# Surrogate-model predictions for known or invented materials

monoclinic LiAu4Cd10Ga5S20 (space group #3) / ML-r2SCAN / estimated E_gap 1.22 eV